Estimated by a model fitted to DFT

When P63mc CdS(10-10) on Pm-3m KZnF3(100) is calculated with ML-predicted r²SCAN+rVV10, the interfacial work of separation is 0.6 J/m2.
We ran ML-predicted r²SCAN+rVV10 on P63/m Nb3S4(10-10) on Fm-3m Pt(111) and found that its interfacial work of separation is 2.4 J/m2.
When a film of ThOTe(001) on V<sub>2</sub>Se<sub>9</sub>(110) is calculated with ML-predicted r²SCAN+rVV10, the interfacial work of separation is 0.2 J/m2.
When a film of fcc Co(110) on KH(110) is calculated with ML-predicted r²SCAN+rVV10 (remark: this method failed a lab check: work of separation), the interfacial work of separation is 1.3 J/m2.